junction between KTa0.25Nb0.75O3 and CaSnO3 on BiAl0.25Sc0.75O3(001) / an ML model of a dielectric-dependent hybrid+SOC (remark: this method failed a lab check) / hole barrier from the first layer into the second: 0.79 eV
β-Al0.25In0.25Ga1.5O3/β-Al1.25Ga0.75O3 on β-Al0.5Ga1.5O3(001) / an ML model of a dielectric-dependent hybrid+SOC (remark: this method failed a lab check) / hole barrier from the first layer into the second: 0.25 eV
junction between β-AlIn0.25Ga0.75O3 and β-Al0.75In0.5Ga0.75O3 on β-Ga2O3(−201) / an ML model of a dielectric-dependent hybrid+SOC (remark: this method failed a lab check) / hole barrier from the first layer into the second: -0.37 eV
junction between PbZr0.25Ti0.75O3 and LaGaO3 on GdScO3(001) / an ML model of a dielectric-dependent hybrid+SOC (remark: this method failed a lab check) / hole barrier from the first layer into the second: 1.06 eV
β-Al0.25In0.5Ga1.25O3/β-Al1.25In0.5Ga0.25O3 on β-Al0.5Ga1.5O3(−201) / an ML model of a dielectric-dependent hybrid+SOC (remark: this method failed a lab check) / hole barrier from the first layer into the second: 0.29 eV
junction between LaAl0.75Sc0.25O3 and Ba0.5Sr0.5Hf0.25Ti0.75O3 on SrTiO3(001) / an ML model of a dielectric-dependent hybrid+SOC (remark: this method failed a lab check) / hole barrier from the first layer into the second: -0.07 eV
β-Al1.25Ga0.75O3/β-Al0.5Ga1.5O3 on β-Eu2O3(010) / an ML model of a dielectric-dependent hybrid+SOC (remark: this method failed a lab check) / hole barrier from the first layer into the second: -0.17 eV
junction between β-(Al0.75In0.25)2O3 and β-AlIn0.5Ga0.5O3 on β-AlGaO3(010) / an ML model of a dielectric-dependent hybrid+SOC (remark: this method failed a lab check) / hole barrier from the first layer into the second: -0.21 eV
junction between β-Al0.25In0.5Ga1.25O3 and β-(Al0.625Ga0.375)2O3 on β-AlGaO3(−201) / an ML model of a dielectric-dependent hybrid+SOC (remark: this method failed a lab check) / hole barrier from the first layer into the second: 0.76 eV
junction between PbSnO3 and PbTi0.5Ge0.5O3 on LaAlO3(001) / an ML model of a dielectric-dependent hybrid+SOC (remark: this method failed a lab check) / hole barrier from the first layer into the second: -0.38 eV
junction between β-(In0.125Ga0.875)2O3 and β-(Al0.75In0.25)2O3 on β-Al1.5In0.25Ga0.25O3(−201) / an ML model of a dielectric-dependent hybrid+SOC (remark: this method failed a lab check) / hole barrier from the first layer into the second: 0.19 eV
junction between Sr0.5Pb0.5ZrO3 and KTa0.75Nb0.25O3 on SrHfO3(001) / an ML model of a dielectric-dependent hybrid+SOC (remark: this method failed a lab check) / hole barrier from the first layer into the second: 0.73 eV